Estimated by a model fitted to DFT

zinc-blende InP (F-43m), Ga_P-P_In complex by ML-predicted HSE06 -> binding energy (positive if they attract) (between neutral defects) 2.5 eV
low quartz (SiO2), Al_Si-O_i pair by ML-estimated HSE06 -> fixed-charge binding energy (q = -1) 0.21 eV
4H-SiC, Be substituting for Si in the first coordination shell of interstitial N by estimated HSE06 -> binding energy (positive if they attract) (Fermi level at the valence band's top) 3.29 eV
wurtzite ZnO, C interstitial beside a Mg_Zn substitution by ML-estimated HSE06 -> binding energy (positive if they attract) (Mg_Zn(0) + C_i(+1) → Mg_Zn–C_i(+1)) 0.08 eV
HfSiO4 (I41/amd), migration of interstitial Ti, zircon-type, charge +1 by ML-r2SCAN -> long-range migration barrier 0.66 eV
rutile GeO2, nearest-neighbour configuration of Mg at a site normally held by Ge and F at a site normally held by O by ML-predicted HSE06 -> pair binding energy (F_O(+1) + Mg_Ge(-1) → F_O–Mg_Ge(0)) 1.17 eV
monoclinic ZrO2, single Ga atom replacing O immediately neighbouring Ta on the Zr sublattice by ML-estimated HSE06 -> charge-neutral pair binding energy 2.24 eV
HfZrO4 (Pc), nearest-neighbor pair of a Sc_Hf substitution and a Fe_Zr substitution, an ordered alloy by surrogate HSE06 (remark: shallow levels aren't counted) -> E(-3/-4) − E_VBM 5.39 eV
β-Ga2O3, Mo on the Ga sublattice paired with a single P atom replacing O at nearest-neighbour distance by surrogate HSE06 -> binding energy (positive if they attract) (Mo_Ga(+2) + P_O(+3) → Mo_Ga–P_O(+5)) -1.24 eV
crystalline InGaZnO4, with Ga and Zn ordered in rows, In monovacancy with interstitial Mn as its nearest neighbour by surrogate HSE06 -> binding energy when E_F lies at the valence band's top 3.35 eV
alpha-Al2O3 (R-3c), complex of phosphorus in place of one aluminum atom and tin on the aluminum site by surrogate HSE06 -> binding energy (positive if they attract) (Fermi level at mid-gap) -0.76 eV
HfO2, O-site Te with an adjacent O vacancy carrying total charge +2, monoclinic by surrogate HSE06 -> long-range migration barrier 2.94 eV
h-BN (P63/mmc), B substituting for N next to Sn in place of one B atom by estimated HSE06 (remark: shallow levels aren't counted) -> CBM-referenced depth of ε(+1/0) 3.38 eV
zinc-blende AlAs, diffusing Pd interstitials in the +1 charge state by ML-r2SCAN -> rate-limiting migration barrier 0.38 eV
silicon, complex of a Si vacancy and a Ni interstitial by ML-estimated HSE06 -> binding energy with pair and constituents neutral 1.33 eV
rutile TiO2, interstitial Be with a single C atom replacing O as its nearest neighbour by ML-predicted HSE06 (remark: shallow levels aren't counted) -> ε(+6/+2) above the valence band maximum 2.45 eV
cubic Y2O3 (Ia-3), As_Y-F_O pair by ML-estimated HSE06 -> binding energy of the +1 complex 0.6 eV
hexagonal La2O3 (P-3m1), nearest-neighbour configuration of the Ta_La substitutional defect and N at a site normally held by O by estimated HSE06 (remark: shallow levels aren't counted) -> location of ε(+3/+1) above the valence band edge 1.89 eV
diamond, single Mn interstitial directly beside the As_C substitutional defect by ML-estimated HSE06 (remark: shallow levels aren't counted) -> transition level above valence band (+2/+1) 2.5 eV
β-Si3N4, nearest-neighbour configuration of the Si vacancy and the N vacancy by ML-estimated HSE06 -> neutral-state association energy 5.27 eV
rock-salt MgO, N_O-Re_Mg complex by surrogate HSE06 -> energy gain upon N_O(0) + Re_Mg(+2) → N_O–Re_Mg(+2) 2.34 eV
rutile SnO2, Y substituting for Sn as a nearest neighbour of S at a site normally held by O by ML-estimated HSE06 -> energy lowering upon pairing, S_O(0) + Y_Sn(-1) → S_O–Y_Sn(-1) 0.08 eV
zinc-blende ZnSe, substitutional lithium on the zinc sublattice beside a C_Zn substitution by ML-HSE06 (remark: shallow levels aren't counted) -> transition level below conduction band (+1/-1) 0.76 eV
diamond-cubic Ge, Ba_Ge substitution next to Te in place of one Ge atom by ML-estimated HSE06 (remark: shallow levels aren't counted) -> ε(+2/+1) above the valence band maximum 0.2 eV
hexagonal GaN, nearest-neighbor pair of a missing Ga atom and Re replacing a Ga atom by ML-predicted HSE06 (remark: shallow levels aren't counted) -> 0/-1 level, VBM-referenced 1.94 eV
zinc-blende GaP, P-site Si with an adjacent P vacancy [-2] by estimated r2SCAN -> migration enthalpy 2.87 eV
WS2 (P63/mmc), interstitial iodine diffusion, bulk 2H, charge -1 by ML-estimated r2SCAN -> migration barrier 1.06 eV
wurtzite AlN, first-neighbour pair formed by a single B atom replacing Al and the In_Al substitutional defect by surrogate HSE06 -> binding energy (Fermi level at the valence band's top) 0.28 eV
rhombohedral LaAlO3, nearest-neighbour configuration of one C atom in place of a host La atom and Sr substituting for La by ML-estimated HSE06 (remark: shallow levels aren't counted) -> ε(+2/+1) − E_V 0.47 eV
zinc-blende BAs, Si substituting for B beside substitutional F on the As sublattice by estimated HSE06 -> complex binding energy with E_F at the valence band's top -0.05 eV
zinc-blende ZnTe, He_i in charge state 0 by estimated r2SCAN -> diffusion barrier 0.62 eV
SiGe (F-43m), O on interstitial sites in the -2 charge state, ordered zinc-blende by ML-r2SCAN -> long-range migration barrier 1.67 eV